Predictions of a model fitted to DFT.

A neutral O monovacancy (V_O) in LaCu3O6 [P-62c, #190] (in the oxygen-rich limit) was studied in ML-r2SCAN, where its defect formation enthalpy ΔHf equals 1.20 eV.